(100)-oriented Ca<sub>4</sub>Hf<sub>3</sub>S<sub>10</sub> surface [I4/mmm], from the bulk band edges; ML-HSE06; ionization potential: 5.62 eV
tetragonal Bi<sub>2</sub>O<sub>2</sub>Se(103)/hexagonal ZnO(11-20); ML-r²SCAN+rVV10 with HSE06 band edges; valence offset (film less substrate): 1.24 eV
glassy Si<sub>30.6</sub>Mg<sub>2.8</sub>Y<sub>1</sub>O<sub>65.6</sub>; ML-r2SCAN (remark: a learned potential made the glass); formation energy: -2.93 eV/atom
Sb(0001)–monolayer MoTe<sub>2</sub> interface; ML-r²SCAN+rVV10; unrelaxed work of separation: 0.27 J/m²
GaAs/In<sub>0.6875</sub>Ga<sub>0.3125</sub>As<sub>0.375</sub>P<sub>0.625</sub> heterojunction on a (001) AlAs<sub>0.55</sub>Sb<sub>0.45</sub> substrate; ML-HSE06 + spin-orbit coupling (remark: this method failed a lab check); electron barrier from the first layer into the second: -0.02 eV
VSe<sub>2</sub>–monolayer ZrNCl interface; ML-r²SCAN+rVV10 with HSE06 band edges (remark: this method failed a lab check); electron barrier: 0.60 eV
AlO<sub>10</sub>TaTm<sub>4</sub> [I4<sub>1</sub>md]; ML-r²SCAN, quasi-harmonic to first order; mean linear thermal expansion at 300 K by r2SCAN: 5.7 10⁻⁶/K
orthorhombic Sb<sub>2</sub>S<sub>3</sub>(100)/B<sub>6</sub>S(10-11) [R-3m], coincidence cell 3; ML-r²SCAN+rVV10 with HSE06 band edges; valence offset (film less substrate): 0.41 eV